Estimates, from a fitted model

# ML-estimated highest zone-centre phonon frequency [cm⁻¹]; ML-estimated bulk modulus [GPa]
LuSClO3 | 1040, 41.4
Mg2GeS4 | 440, 56
F2OSb3 (P2_1/c) | 546, 29.7
La2NiIrO6 | 648, 170
LiCe2Hf4Si2 | 396, 77
LuH1.96Zr0.004N0.016 | 1247, 87
Li3TaO8 (I-42m) | 879, 61
Ba2LaErTe2S3 | 311, 45.9
Y2Co(SiO4)2(TeO3)2 | 944, 119
NdSb0.9Te1.1 | 169, 63
SnGeSe4 | 297, 20.9
Li7Zn3Ge3SbO15 | 821, 83
Cs5KAlCo3F18 | 624, 28.0
RbMnC2 | 1594, 42.5
Zn0.996Ba0.004O (P6_3mc) | 559, 140
K2CoBr4 (P4/mmm) | 234, 13.9
CdO6Br2 (P212121) | 847, 23.7
EuSe2F10 | 696, 21.7
AlBe3IO4F6 | 1060, 41.9
Mg2FeBr6 | 296, 21.0
As4Cu3 | 253, 79
Sr4TaGaO8 | 754, 125
VAgN2 | 827, 140
Sr2BaCrO6 | 885, 62
Na2HgI4 | 174, 11.1
Li2GaC3O8 | 1549, 64
SiAsPd3 (R-3) | 387, 151
Pr2P4Fe7 | 379, 124
Cs2RuF6 | 606, 19.4